- Ba4MnFe3O12 in Im-3m: ML-r2SCAN+U visible light transmittance of a 10 nm film 64.4 %
- Ni5CuZn6 in Cmmm: ML-r2SCAN visible light transmittance of a 10 nm film 36.4 %